Machine-learning estimates, not calculations

ScNi2(100) (Fd-3m) on a SrTl(111) (Pm-3m) substrate by surrogate r²SCAN+rVV10 => work of separation 2.04 J/m²
CdGeAs2(110) (I-42d) on a CdS(110) (F-43m) substrate by surrogate r²SCAN+rVV10 => work of separation 1.15 J/m²